Calculated results with some random noise added

[approximate hybrid DFT (HSE06)] wurtzite GaN (space group P63mc), Mn on Ga's site next to interstitial Be: transition level above valence band (+3/+2) = -0.11 eV
[approximate hybrid DFT (HSE06)] orthorhombic hafnium oxide (space group Pca21), C–Ti defect pair (C_O–Ti_Hf) (remark: the host may rearrange around C_O–Ti_Hf(+6); C_O–Ti_Hf(+6) may not be converged; the host may rearrange around C_O–Ti_Hf(+4)): transition level above valence band (+6/+4) = 2.83 eV
[approximate DFT (r2SCAN)] cubic silicon carbide (space group F-43m), migration of the O_Si–V_Si pair, 3C, net charge 0, unpaired electrons: 2 (remark: The search reached its limit of time before it had tried every likely hop, so a lower path is likelier than usual; In r2SCAN the search met a form with two or more host atoms on other elements' sites, 4.7 eV under the path's top; The r2SCAN search in 128 sites also met a path whose top is at only about 6.1 eV; If the spin changes on the way, to 0 unpaired electrons, the barrier in r2SCAN could be as low as 4.90 eV, or lower if opposite spins part; If the spin changes on the way, to 0 unpaired electrons, the barrier in HSE06 could be as low as 5.23 eV, or lower if opposite spins part; In r2SCAN, in the smaller cell, this record's own spin lies at only 5.03 eV at the highest saddle of the path with 0 unpaired electrons): migration barrier (in all three dimensions) = 7.76 eV
[approximate hybrid DFT (HSE06)] alpha-alumina (space group R-3c), Y–vacancy defect pair (Y_Al–V_Al) (remark: Y_Al–v_Al can rearrange into a lower defect): transition level above valence band (-1/-3) = 1.78 eV